Estimated by a model fitted to DFT

estimated HSE06 run on IGZO (P2/m, #10), Zn_Ga-Ga_O associate, ordered alloy finished: association energy ((Ga_O–Zn_Ga) (q = +2) formed from Ga_O (q = +3) + Zn_Ga (q = -1), positive = bound) = 2.34 eV
estimated HSE06 run on HZO (Pc, #7), Sc_Hf-Ge_Hf associate, ordered alloy (remark: shallow levels aren't counted) finished: (1+/0) CTL below the CBM = 4.97 eV
ML-predicted HSE06 run on zinc-blende GaAs (F-43m), Sr on Ga's site next to a vacancy of As finished: association energy (neutral pair from neutral constituents, positive = bound) = 2.39 eV
estimated HSE06 run on 4H-silicon carbide, N_Si-Ag_Si associate finished: association energy (neutral pair from neutral constituents, positive = bound) = 2.5 eV